Estimates, from a fitted model

# ML-estimated direct gap [electronvolts]; ML-estimated Debye temperature [kelvin]; ML-estimated room-temperature thermal conductivity [W/(m K)]; ML-estimated fundamental gap [eV]; ML-estimated bulk modulus [GPa]
CuWS4: 1.48 224 4.74 1.42 31.2
CuSe8V5: 0.46 276 2.39 0.45 83
Sn0.99In0.01S: 1.29 220 1.40 1.10 34.9
TbEu2Bi2I3O5: 1.65 191 1.15 1.68 47.2
Ca4As2S0.9Se0.1: 2.26 336 1.63 1.78 50.0
Tl0.8Na0.2Se: 1.00 139 0.364 1.02 26.8
Co2.86Ni0.14O4: 1.84 517 9.1 1.43 215
BaTiB3N5: 2.82 563 6.1 2.41 112